Machine-learning estimates, not calculations

Q: What does estimated r2SCAN+rVV10 give for tetragonal Fe2B (101)/trigonal Ti3O (10-10)?
A: The interfacial work of separation is 4.3 J m⁻².

Q: What does estimated r2SCAN+rVV10 give for fcc Cu (100)/cubic Fe4N (100)?
A: The interfacial work of separation is 3.56 J m⁻².

Task: estimate the estimated r2SCAN+rVV10 result for cubic Ir (111)/rhombohedral BiI3 (0001) (remark: this method failed a lab check: work of separation).
Answer: interfacial work of separation 0.66 J m⁻²

Task: estimate the estimated r2SCAN+rVV10 result for tetragonal TiGa3 (101)/orthorhombic Ni2Ge (100).
Answer: interfacial work of separation 3.02 J m⁻²